# Output of a DFT surrogate for possibly hypothetical materials (not calculations)

Pd(001) on Al2SiO5(101) (andalusite structure) by ML-r2SCAN+rVV10 (remark: this method failed a lab check) -> work of separation W_sep 0.94 J/m^2
LaZnSi3P2Pd14 (R3, No. 146), (01-18) facet by ML-r2SCAN -> electron work function 4.43 eV
Hg0.3125Cd0.3125Mg0.375Se/GaAsSb (12.5% Sb) heterostructure (substrate: GaSb(001)) by ML-HSE06+SOC (remark: this method failed a lab check) -> valence-band edge of the first layer above that of the second layer -1.15 eV
strontium titanate/PbHf0.25Ti0.75O3 heterostructure (substrate: SrZr0.5Sn0.5O3(001)) by an ML model of a dielectric-dependent hybrid+SOC (remark: this method failed a lab check) -> conduction-band edge of the second layer above that of the first layer -0.15 eV